These calculated values have been blurred a little, so none is exact.

Applied to Pd alloyed with Pt (T = 500 K), approximate DFT-r2SCAN gives the segregation energy at the most favorable site as about -0.01 eV.
Within approximate DFT-r2SCAN, the segregation energy at the most favorable site for calcium in hexagonal close-packed cobalt at 450 K comes to -1.4 eV.
Turning to Ta alloyed with Ti (T = 900 K), the approximate DFT-r2SCAN segregation energy at the most favorable site amounts to -0.59 eV.
This section concerns Rh alloyed with Mn (T = 550 K), whose segregation energy at the most favorable site in approximate DFT-r2SCAN is about -0.4 eV.
Property: segregation energy at the most favorable site; system: Mo alloyed with B (T = 600 K); approximate DFT-r2SCAN value: -4.0 eV.
The approximate DFT-r2SCAN number for the segregation energy at the most favorable site of Ni alloyed with Pb (T = 900 K) is -1.65 eV.
If you need the segregation energy at the most favorable site for Ru alloyed with vanadium (T = 800 K), approximate DFT-r2SCAN gives about 0.1 eV.
Note on Pd in hcp Co at 800 K: segregation energy at the most favorable site with approximate DFT-r2SCAN is about -0.2 eV.
The approximate DFT-r2SCAN number for the segregation energy at the most favorable site of Rh alloyed with Sn (T = 400 K) is -0.92 eV.
